Properties predicted by machine learning for real and hypothetical materials (not calculations):

Q: What does ML-r2SCAN+rVV10 give for C6H16I2N2Pd in C2/c?
A: The mean electron effective mass is 2.5 m_e.

Task: estimate the ML-DFT (r2SCAN) result for ZnBeWMoN4 in Pm.
Answer: mean electron effective mass 0.6 m_e

Q: What does ML-DFT (r2SCAN) give for orthorhombic BaTb2CdO5 in Pnma?
A: The mean electron effective mass is 0.6 m_e.

Task: estimate the ML-r2SCAN+rVV10 result for orthorhombic potassium trichlorocadmate (KCdCl3) in Pnma.
Answer: mean electron effective mass 0.5 m_e

Q: What does ML-r2SCAN+U give for hexagonal MnGeTeO6 in P6322?
A: The mean electron effective mass is 0.4 m_e.

Task: estimate the ML-HSE06 with spin-orbit coupling where it matters, over all directions result for orthorhombic AgMgInSe3 in C2221 (carriers: both).
Answer: mean electron effective mass 0.17 m_e

Q: What does ML-r2SCAN+U give for rhombohedral TiV2MoO6 in R3?
A: The mean electron effective mass is 9 m_e.

Q: What does ML-DFT (r2SCAN) give for tetragonal BeAlBS4 in I-4?
A: The mean electron effective mass is 0.5 m_e.

Task: estimate the ML-r2SCAN+U+rVV10 result for cubic Fr2MoI6 in Fm-3m.
Answer: mean electron effective mass 1.8 m_e

Q: What does ML-DFT (r2SCAN) give for hexagonal BaScAl3O7 in P63?
A: The mean electron effective mass is 0.6 m_e.

Q: What does ML-r2SCAN+rVV10 give for monoclinic Ti7SnI16O56 in P2/m?
A: The mean electron effective mass is 2.7 m_e.

Task: estimate the ML-DFT (r2SCAN) result for triclinic (H3O)SbTe3O12 in P1.
Answer: mean electron effective mass 0.6 m_e

Task: estimate the ML-DFT (r2SCAN) result for orthorhombic Fr3SrSbF10 in Pmna.
Answer: mean electron effective mass 0.8 m_e

Q: What does ML-r2SCAN+rVV10 give for triclinic Si17H12BrFN2O2 in P-1?
A: The mean electron effective mass is 1.9 m_e.

Task: estimate the ML-r2SCAN+U result for triclinic Zr6OsBr10 in P-1.
Answer: mean electron effective mass 6 m_e

Task: estimate the ML-DFT (r2SCAN) result for monoclinic ZrSi2O6 in C2/c.
Answer: mean electron effective mass 8 m_e

Q: What does ML-DFT (r2SCAN) give for trigonal AsZrSbO6 in P-31c?
A: The mean electron effective mass is 0.6 m_e.

Q: What does ML-DFT (r2SCAN) give for RbSnF3 in Pnma?
A: The mean electron effective mass is 1.1 m_e.

Q: What does ML-DFT (r2SCAN) give for trigonal Rb3AlSb2O6 in P-3m1?
A: The mean electron effective mass is 0.9 m_e.

Task: estimate the ML-DFT (r2SCAN) result for monoclinic ordered Ga0.125Al0.875N in Cm.
Answer: mean electron effective mass 0.3 m_e

Task: estimate the ML-r2SCAN+U result for rhombohedral Zr3MoO6 in R-3.
Answer: mean electron effective mass 3 m_e

Task: estimate the ML-r2SCAN+rVV10 result for trigonal NaTlThCl6 in P-31c.
Answer: mean electron effective mass 12 m_e

Task: estimate the ML-r2SCAN+rVV10 result for trigonal GaSiAsS in P3m1.
Answer: mean electron effective mass 0.4 m_e

Q: What does ML-DFT (r2SCAN) give for orthorhombic MgHfN2 in Pnma?
A: The mean electron effective mass is 0.5 m_e.

Q: What does ML-DFT (r2SCAN) give for triclinic Lu3NbO7 in P-1?
A: The mean electron effective mass is 3 m_e.

Q: What does ML-HSE06 with spin-orbit coupling where it matters, over all directions give for tetragonal GeSi11C12 in P-4m2 (carriers: electrons)?
A: The mean electron effective mass is 0.3 m_e.

Q: What does ML-r2SCAN+rVV10 give for tetragonal Fr2PaAt5Br in I4mm?
A: The mean electron effective mass is 11 m_e.

Task: estimate the ML-r2SCAN+U result for monoclinic ordered BaSn1.5Ge1.5O7 in C2/m.
Answer: mean electron effective mass 0.3 m_e

Q: What does ML-HSE06 with spin-orbit coupling where it matters, over all directions give for rhombohedral SrHgS2 in R-3m?
A: The mean electron effective mass is 0.5 m_e.

Q: What does ML-r2SCAN+rVV10 give for triclinic C13H9BrN2O2S in P-1?
A: The mean electron effective mass is 7 m_e.

Q: What does ML-r2SCAN+U give for rhombohedral YUO4 in R-3m?
A: The mean electron effective mass is 4 m_e.

Q: What does ML-r2SCAN+rVV10 give for La4MnSe7 in Cm?
A: The mean electron effective mass is 0.6 m_e.